Estimates for ideal, clean interfaces

- Fm-3m VH2(111) on P213 CoSi(111): ML-estimated r2SCAN+rVV10 work per unit area to separate the interface into two free surfaces 3.37 J m-2
- YRh2 (110) (Fd-3m)/HfO2 (001) (P4_2/nmc) stack: ML-estimated r2SCAN+rVV10 (remark: this method failed a lab check: work of separation) work per unit area to separate the interface into two free surfaces 1.99 J m-2
- PdCoO2 (01-12) (R-3m)/PdSe2 (001) (Pbca) stack: ML-estimated r2SCAN+rVV10 (remark: this method failed a lab check: work of separation) work per unit area to separate the interface into two free surfaces 0.87 J m-2
- W (110) (Im-3m)/NiGe (101) (Pnma) stack: ML-estimated r2SCAN+rVV10 work per unit area to separate the interface into two free surfaces 4.37 J m-2